Crystal; Space group; System; Functional; Result
RbGdBeF6; #11; -; ML-r²SCAN; valence-band hole effective mass 18 m_0
Sr8Hg7BeS16; #2; carriers: holes; ML-HSE06 with spin-orbit coupling where it matters, averaged at 300 K, over all directions; average hole effective mass (HSE06) 2.5 m_0
ZnIn2SnN4; R-3m; -; ML-r2SCAN, averaged at 300 K, over all directions; average hole effective mass 1.1 m_0
K7Ca2NpMo4O20; C2/c; -; ML-r²SCAN; valence-band hole effective mass 48 m_0
AlSbO3; #95; -; ML-r²SCAN; valence-band hole effective mass 2.3 m_0
C12H15ClN2OS; #2; -; ML-r2SCAN+rVV10; valence-band hole effective mass 10 m_0
HfFeSi6Te9; #115; -; ML-r2SCAN+rVV10; valence-band hole effective mass 1.5 m_0
TlBa16Cu15O24; #149; -; ML-r²SCAN; valence-band hole effective mass 11 m_0
Cs2C2O4; #14; -; ML-r²SCAN; valence-band hole effective mass 15 m_0
AcIBrCl; P-1; -; ML-r2SCAN+rVV10; valence-band hole effective mass 2.0 m_0
Ge6H4CaCr2O5; #14; -; ML-r2SCAN+rVV10; valence-band hole effective mass 2.1 m_0
Ca2ZrS4; #62; -; ML-r²SCAN; valence-band hole effective mass 1.3 m_0